Machine-learning estimates, not calculations

* o-HfO$_2$ in Pca2$_1$, no. 29, strontium–tungsten defect pair (SrHf–WHf): ML-hybrid DFT (HSE06) binding energy (Sr$_{\mathrm{Hf}}$′′ + W$_{\mathrm{Hf}}^{•}$ -> (Sr$_{\mathrm{Hf}}$–W$_{\mathrm{Hf}}$)′, positive = bound) 0.63 eV